# Learned estimates of DFT results for possibly hypothetical materials

Calculations on Sn2Sc6SbTe3 in C2/m with ML-r2SCAN+rVV10 yield a resistivity times mean free path along worst axis of 38.8 ×10⁻¹⁶ Ω m².
With ML-r²SCAN, we obtain for AuPdMoNi5Zr6 in P321 a resistivity times mean free path along worst axis of 26.6 ×10⁻¹⁶ Ω m².
Calculations on Au2Y2Ca3 in C2/m with ML-r²SCAN yield a resistivity times mean free path along worst axis of 42.1 ×10⁻¹⁶ Ω m².
Calculations on YCa2Ba in P4/mmm with ML-r²SCAN yield a resistivity times mean free path along worst axis of 68 ×10⁻¹⁶ Ω m².
Calculations on Rh2PdNi2Cu4Zr4 in P1 with ML-r²SCAN yield a resistivity times mean free path along worst axis of 24.7 ×10⁻¹⁶ Ω m².
Calculations on Ba2Re2Si2IrRh2 in C2 with ML-r2SCAN+rVV10 yield a resistivity times mean free path along worst axis of 79 ×10⁻¹⁶ Ω m².
With ML-r²SCAN, we obtain for SnTiZr in P-62m a resistivity times mean free path along worst axis of 55 ×10⁻¹⁶ Ω m².
With ML-r²SCAN, we obtain for Pd12AgCu3Al9Mg3La8 in Cmmm a resistivity times mean free path along worst axis of 36.0 ×10⁻¹⁶ Ω m².
Calculations on Zn2CuMgSr in Imm2 with ML-r²SCAN yield a resistivity times mean free path along worst axis of 12.8 ×10⁻¹⁶ Ω m².
Calculations on Co8MnNi3 in R3m with ML-r²SCAN yield a resistivity times mean free path along worst axis of 9.4 ×10⁻¹⁶ Ω m².
Calculations on Sr2Sc3Si4 in P21/c with ML-r²SCAN yield a resistivity times mean free path along worst axis of 92 ×10⁻¹⁶ Ω m².
With ML-r²SCAN, we obtain for Ga3IrBa4 in Pmm2 a resistivity times mean free path along worst axis of 67 ×10⁻¹⁶ Ω m².